Rough figures, taken from calculations and perturbed at random

Within approximate hybrid DFT (HSE06), Sc on Hf's site next to Si on Hf's site in HfO2 (Pca21) is found to have a binding energy of the complex (neutral pair from neutral constituents, energy released on pairing) of 0.64 eV.